- film of BaY on a-ZrO2: ML-r²SCAN (remark: a learned potential made the glass; this method failed a lab check) eWF 3.5 eV
- amorphous Si56Al44 oxynitride with 28% N: ML-HSE (remark: a learned potential made the glass) estimated gap with tail states 4.6 eV
- InGaSb2(001) [zincblende (100)] grown on Si(100): ML-r2SCAN+rVV10 with HSE06 band edges valence band offset ΔEv (positive if lower in the substrate) 0.5 eV
- tetragonal Li2SrSiTe4 (space group I-42m): ML-r2SCAN and r2SCAN+rVV10 low-frequency dielectric constant 11
- trigonal Ta3TeIBr6 (space group P3m1): ML-HSE estimated band gap Eg 1.4 eV
- MgxZn1−xO (x = 0.0625)/In0.1875Al0.0625Ga0.75N heterojunction on GaN(0001): ML-HSE06 + spin-orbit coupling (remark: this method failed a lab check) conduction band offset ΔEc (positive if lower in the first layer) -0.2 eV
- Lu2(CN2)3 (space group R-3c): ML-r²SCAN hole mass 2.4 m₀
- triclinic AlZn6H11C9Se4O5 (space group P-1): ML-HSE estimated band gap Eg 4.1 eV
- Bi2GeTe4(0001) grown on SnF4(001): ML-r2SCAN+rVV10 with HSE06 band edges valence band offset ΔEv (positive if lower in the substrate) 5.5 eV
- triclinic Ba5Na2Sn3Bi9 (space group P1): ML-r2SCAN+rVV10 K0 30 GPa
- ScTi2AuN (space group P4/mmm), (111) surface: ML-RPBE DFT-RPBE OH adsorption energy -2.2 eV
- orthorhombic AmCoO3 (space group Pnma): ML-HSE estimated band gap Eg 1.7 eV